Values estimated by a neural network for possibly hypothetical materials:

amorphous Sr57H43 at 2.253 g/cm³ was studied in ML-r2SCAN+rVV10 (remark: a learned potential made the glass), where its formation energy equals -0.46 eV/atom. Within ML-r2SCAN+rVV10, amorphous Si6Ge6Te88 (remark: a learned potential made the glass) is found to have a formation energy of 0.10 eV/atom. Within ML-r2SCAN+rVV10, a-HfO₂-Ga₂O₃-TeO₂ (22.9 mol% TeO₂ and 20.5 mol% Ga₂O₃, balance HfO₂) (remark: a learned potential made the glass) is found to have a formation energy of -2.70 eV/atom. Within ML-r2SCAN+rVV10, amorphous In54Ga18Sn17Al11 oxide (remark: a learned potential made the glass) is found to have a formation energy of -1.96 eV/atom. a-Ga₂O₃-HfO₂ (42.9 mol% Ga₂O₃, balance HfO₂) was studied in ML-r2SCAN+rVV10 (remark: a learned potential made the glass), where its formation energy equals -2.74 eV/atom. amorphous Ni44B47O9 at 2.881 g/cm³ was studied in ML-r2SCAN+rVV10 (remark: a learned potential made the glass), where its formation energy equals -0.06 eV/atom. Within ML-r2SCAN+rVV10, a-B₀.₇₉Si₀.₂₁O₁.₆₀₅ (remark: a learned potential made the glass) is found to have a formation energy of -2.63 eV/atom. amorphous Fe70Co12P12Cr6 was studied in ML-DFT-r2SCAN (remark: a learned potential made the glass), where its formation energy equals 0.00 eV/atom. Within ML-r2SCAN+rVV10, a-In₂₀Te₄₄Y₃₆ (remark: a learned potential made the glass) is found to have a formation energy of -0.89 eV/atom. Within ML-r2SCAN+rVV10, a-Y₀.₇₄Al₀.₂₆O₁.₅ (remark: a learned potential made the glass) is found to have a formation energy of -3.69 eV/atom. Within ML-r2SCAN+rVV10, amorphous Ga88Si12 oxide (remark: a learned potential made the glass) is found to have a formation energy of -2.13 eV/atom. Within ML-r2SCAN+rVV10, amorphous Si92Al8 oxynitride with 39% N (remark: a learned potential made the glass) is found to have a formation energy of -2.13 eV/atom.